# Surrogate-model predictions for materials that may not exist

Compound  Space group  Case  Method  Remark  Result
ZnAlIrO₄  P2₁/c, No. 14  -  ML-r²SCAN  -  enthalpy of formation -1.89 eV/atom
Cd₂YCu₂CoO₇  Ima2, No. 46  -  ML-r2SCAN+U  without LO-TO splitting  maximum zone-center phonon frequency (no LO-TO splitting) 656 cm^-1
Sr₂ScRuO₆  Fm-3m, No. 225  -  ML-r²SCAN  without LO-TO splitting  maximum zone-center phonon frequency (no LO-TO splitting) 822 cm^-1
Zr3Pd on amorphous ZrO2  -  -  ML-r²SCAN  a learned potential made the glass  W_sep (unrelaxed) 3.96 J/m2
Al3Sc(111) on LaInO3(100) (orthorhombic perovskite structure)  -  -  ML-r2SCAN+rVV10  this method failed a lab check  reversible work per unit area to separate the interface into two free surfaces 2.01 J/m2
amorphous Sb9Ga7Te75S9  -  -  an ML model of a learned potential  -  density 5.60 g/cm3
Ge-Te-Sb-Se glass (23 at.% Te, 22 at.% Sb and 12 at.% Se, balance Ge)  -  -  ML-r2SCAN+rVV10  a learned potential made the glass  elastic modulus 34.2 GPa
HfAs2O7  P21  (102) surface  ML-r²SCAN  -  IP 8.09 eV
Ta2Ni on ZnS(110)  -  -  ML-r2SCAN with HSE06 band edges  this method failed a lab check  electron barrier height 1.18 eV
AcBH18O18  P-1  -  ML-r2SCAN+rVV10  -  conduction-band effective mass 5.3 mₑ
HgIn₄(211) surface  I4/mmm, No. 139  -  ML-r²SCAN  -  surface energy per unit area 0.34 J/m2
ScNi₂Ga on GaN(000-1)  -  -  ML-r2SCAN with HSE06 band edges  this method failed a lab check  electron barrier height 0.38 eV